Q: What does ML-r²SCAN give for orthorhombic W<sub>2</sub>C?
A: The resistivity ρ at 300 K is 36.3 μΩ·cm.

Q: What does ML-GGA-PBEsol give for CuNi<sub>4</sub> [I4/m, tetragonal]?
A: The resistivity ρ at 300 K is 2.96 μΩ·cm.